Surrogate-model predictions

{"compound": "Al2O3", "system": "I_O with a neighbouring V_O in charge state +3, corundum", "method": "estimated r2SCAN", "activation energy for migration [eV]": 3.48}
{"compound": "orthorhombic Si2N2O", "system": "first-neighbour pair formed by substitutional Zn on the Si site and a vacant N site", "method": "estimated HSE06", "binding energy (positive if they attract) (Zn_Si(-2) + v_N(-1) → Zn_Si–v_N(-3)) [eV]": -0.75}
{"compound": "wurtzite AlN", "space_group": "P63mc", "system": "single Mn atom replacing Al paired with the Fe-on-Al substitution at nearest-neighbour distance", "method": "ML-HSE06", "binding energy (positive if they attract) (Fe_Al(0) + Mn_Al(+2) → Fe_Al–Mn_Al(+2)) [eV]": -0.01}
{"compound": "bulk 2H-MoS2", "system": "nearest-neighbour configuration of Si at a site normally held by Mo and substitutional La on the Mo site", "method": "ML-HSE06", "remark": "shallow levels aren't counted", "energy of the -1/-2 transition above the valence band top [eV]": 0.88}
{"compound": "GeO2", "space_group": "P42/mnm", "system": "Fe_int with charge +2, rutile", "method": "ML-predicted r2SCAN", "kinetic barrier to long-range diffusion [eV]": 0.91}
{"compound": "HfSiO4", "space_group": "I41/amd", "system": "Mo on Si's site next to interstitial H", "method": "surrogate HSE06", "remark": "shallow levels aren't counted", "E(-2/-3) − E_VBM [eV]": 6.93}
{"compound": "monoclinic HfO2", "system": "single S atom replacing O with a single C atom replacing Hf as its nearest neighbour", "method": "ML-estimated HSE06", "charge-conserving binding energy for C_Hf(0) + S_O(0) → C_Hf–S_O(0) [eV]": 2.68}
{"compound": "SiGe, ordered as zinc blende (the real alloy is random)", "system": "one Cr atom in an interstitial position in the first coordination shell of substitutional Sn on the Si site", "method": "ML-estimated HSE06", "pair binding energy for a Fermi level at mid-gap [eV]": 0.1}